Machine-learning estimates, not calculations

{"formula": "wurtzite GaN", "case": "Ca substituting for Ga adjacent to one Sc atom in place of a host Ga atom", "xc": "ML-HSE06", "remark": "shallow levels aren't counted", "E_C − ε(0/-1) [eV]": 2.68}